Throughout this document, values are a machine-learned model's estimates of what the named functional would produce, not calculations or measurements. Some random noise has been added.

The estimated r2SCAN result for the interface segregation energy (lowest-energy interface site minus semiconductor bulk site) of a single chlorine interstitial at the W/Si (111) interface (remark: an idealized interface) is -2.4 eV.
According to estimated r2SCAN, the interfacial segregation energy for ZrGe on Si (001) with an interstitial scandium atom at the interface (remark: an idealized interface) equals -3.7 eV.
Question: For the Se_Si substitutional defect at the Si (111) face beneath a layer of TiCu2Al (relaxed from COD 1541231) (remark: an idealized interface), what is the interfacial dopant segregation energy in estimated r2SCAN? Answer: about -2.9 eV.
Q: What is the estimated r2SCAN segregation energy per dopant atom for one vanadium atom in an interstitial position placed at the Nb5Si3-on-SiGe (001) interface (remark: an idealized interface)? A: about -2.1 eV.
We consider substitutional selenium at an interface site in the V3Ge/SiGe (001) stack (remark: an idealized interface), for which the estimated r2SCAN segregation energy (negative when the best interface site is more stable than a site inside the semiconductor) is -2.8 eV.
